# Predictions of a model fitted to DFT for known or invented materials (not calculations)

We ran ML-DFT-r2SCAN on YMgGa6SnPt (Amm2) and found that its free-carrier plasma frequency is 4.72 eV. We ran ML-DFT-r2SCAN on Sr3Sc4Ga4 (Immm) and found that its free-carrier plasma frequency is 1.49 eV. We ran ML-DFT-r2SCAN on Y4Ge8Te5Au15 (Immm) and found that its free-carrier plasma frequency is 2.86 eV. When Fe3Ni13 (P-6m2) is calculated with ML-r2SCAN, from the Fermi surface, the average Drude plasma frequency is 5.79 eV. When La5Zn6AgSn4Rh (P-62m) is calculated with ML-DFT-r2SCAN, the free-carrier plasma frequency is 2.21 eV. When PrHo3Pa8Cu9Ni3 (P63/mmc) is calculated with ML-DFT-r2SCAN, the free-carrier plasma frequency is 1.86 eV. We ran ML-DFT-r2SCAN on Cu2Ga7 (P-31m) and found that its free-carrier plasma frequency is 8.50 eV. When CuScFe6 (Pm-3) is calculated with ML-DFT-r2SCAN, the free-carrier plasma frequency is 3.86 eV. When La3Mg4Ti3Zn5Ir4 (P-42m) is calculated with ML-DFT-r2SCAN, the free-carrier plasma frequency is 2.46 eV. When CuAu5Ga4 (C2/m) is calculated with ML-DFT-r2SCAN, the free-carrier plasma frequency is 6.01 eV. When LaCr3Si3Rh2 (Cmc21) is calculated with ML-DFT-r2SCAN, the free-carrier plasma frequency is 1.39 eV. When Mn3V9Ag8Au8 (I4/m) is calculated with ML-DFT-r2SCAN, the free-carrier plasma frequency is 2.68 eV.